Surrogate-model predictions

ML-HSE06 predicts that the C_O-C_i pair in α-quartz SiO2 (P3221) (remark: shallow levels aren't counted) has a +2/+1 thermodynamic level below the CBM of 6.06 eV. ML-estimated HSE06 gives the nearest-neighbour pair of one Na atom in place of a host Zr atom and Nb at a site normally held by Zr in monoclinic ZrO2 (P21/c) (remark: shallow levels aren't counted) a CBM-referenced depth of ε(0/-2) of 3.79 eV. ML-predicted HSE06 predicts that a single Ga interstitial paired with P substituting for Ga at nearest-neighbour distance in wurtzite GaN (remark: shallow levels aren't counted) has a E_C − ε(0/-1) of 0.04 eV. surrogate HSE06 gives an extra, interstitial Cu atom next to a N_i interstitial in cubic diamond (C) (remark: shallow levels aren't counted) a E_C − ε(0/-1) of 0.5 eV. ML-estimated HSE06 gives zinc replacing a boron atom next to a F_i interstitial in h-BN (P63/mmc) (remark: shallow levels aren't counted) a E_C − ε(+1/0) of 5.07 eV. ML-predicted HSE06 gives Ca at an Al site paired with Sn at an Al site in α-Al2O3 (remark: shallow levels aren't counted) a charge transition level (+2/+1) below the conduction band minimum of 7.79 eV. surrogate HSE06 predicts that Hf on Si's site next to Ta on Hf's site in hafnon (HfSiO4) (remark: shallow levels aren't counted) has a transition level below conduction band (0/-1) of 1.69 eV. estimated HSE06 predicts that B on the Mo sublattice directly beside Ni at an interstitial site in bulk 2H-MoS2 (remark: shallow levels aren't counted) has a -1/-2 transition level relative to the CBM (downward) of 0.39 eV.